ML-r²SCAN gives Ge4Sc2Y in I4/mmm, #139 a reflectance at the local minimum of the reflection spectrum of 46.7 %.
ML-r²SCAN predicts that Fe8Sn2IrPt15W4 in I-4m2 has a width of the hyperbolic region of 0.000 eV.
ML-r2SCAN+rVV10 gives Sc3In3Se4S2 in P-1 a bandgap calculated with spin–orbit coupling (SOC) of 0.50 eV.
ML-r²SCAN predicts that Hf2Ta3ZnRh4 in P42/mnm has a VLT (10 nm film) of 21.8 %.
ML-r²SCAN gives Mg2ZnAu9 in P4/mmm a −ε1/ε2 at 633 nm of 2.24.
ML-r2SCAN+rVV10 predicts that CoMo2S6Ti in P312, #149 has a magnetic moment of 0.001 Bohr magnetons per atom.
ML-HSE06 + spin-orbit coupling gives the junction between InP and GaP (substrate: InAs(001)) an estimated energy gap of GaP of 0.375 eV.
ML-r²SCAN gives AlCa2Pt9 in P4/mmm, #123 a second-order elastic constant C12 of 157 GPa.